Compound & Space group & Case & Functional & Remark & Result \\
\hline
Nb$_3$Ge(100) [Pm$\bar{3}$n] covered by La$_2$O$_2$Se(0001) [P$\bar{3}$m1] & - & - & ML-r2SCAN+rVV10 & this method failed a lab check & work of separation per unit area 1.90 J/m2 \\
PtSnSe & Pca21 & N on Se's site & ML-HSE & further charges may be stable & (0/-1) defect level above the top of the valence band 0.50 eV \\
Tm$_2$ZrO$_5$ & C2/m & - & ML-r2SCAN0 & without LO-TO splitting & maximum zone-center phonon frequency (no LO-TO splitting) 769 cm⁻¹ \\
CaSO$_4$(010) [Cmcm]/BaS(100) [Fm$\bar{3}$m] heterointerface & - & - & ML-r2SCAN+rVV10 with HSE06 band edges & - & valence band offset E$_v$(CaSO$_4$) − E$_v$(BaS) -3.38 eV \\
FeRh(100) [Pm$\bar{3}$m]/ZnF$_2$(101) [P4$_2$/mnm] & - & - & ML-r2SCAN+rVV10 with HSE06 band edges & this method failed a lab check & n-type Schottky barrier height 1.53 eV \\
interface between Pt$_3$Sn(111) and SiC(11$\bar{2}$0) (4H structure) & - & - & ML-r2SCAN+rVV10 with HSE06 band edges & - & n-type Schottky barrier height 1.74 eV \\
a-Co$_{0.53}$Ta$_{0.21}$Fe$_{0.16}$Nb$_{0.1}$ & - & - & ML-r²SCAN & a learned potential made the glass & ΔE$_{form}$ 0.06 eV atom⁻¹ \\
ordered Ti$_{0.8}$Zr$_{0.2}$N(110) & I4/m & - & ML-r²SCAN & - & electron work function 2.58 eV \\